At the ML-DFT (r2SCAN) level, Mg5Si (P-3m1) shows a predicted electronic band gap of 0.00 eV.
According to ML-DFT (r2SCAN), the (010) surface of Zr$_3$Mn$_2$Ge$_3$ (Cmcm) has a surface energy σ of 1.61 J/m^2.